Task: estimate the ML-DFT-r2SCAN result for LaCo3O6 (space group C2/m) (temperature: 300).
Answer: mean lattice thermal conductivity with one isotope of each element at 300 K by the Boltzmann equation in r2SCAN 31.3 W/(m K)

Q: What does ML-DFT-r2SCAN give for ZrCo2Sn2 (space group Pmmn)?
A: The bulk modulus is 123 GPa.

Q: What does ML-DFT-r2SCAN give for a (10-2)-oriented surface of Ge2Fe2S7 (space group P-1)?
A: The ionization potential is 6.12 eV.

Q: What does ML-DFT-r2SCAN give for a (010)-oriented surface of LaHf2F11 (space group Ibam)?
A: The surface energy is 0.48 J/m².